Learned estimates of DFT results for real and hypothetical materials:

When a neutral Ca vacancy in monoclinic Ca₂Si₃O₈ (No. 12) (Ca-rich conditions) is calculated with ML-r2SCAN meta-GGA, the formation energy E_f is 10.5 eV.
When hexagonal ScMgAl(202̄1) (No. 194) is calculated with ML-r2SCAN meta-GGA, the surface energy σ is 1.2 J m-2.
We ran ML-r2SCAN+rVV10 with HSE06 band edges on cubic HfW₂(100) on a tetragonal HgCdTe₂(100) [zincblende (110)] substrate (remark: this method failed a lab check) and found that its ΦBn is -0.4 eV.
We ran ML-r2SCAN meta-GGA on orthorhombic NaTlCl₅ (No. 69) and found that its effective mass (holes) is 4 m_0.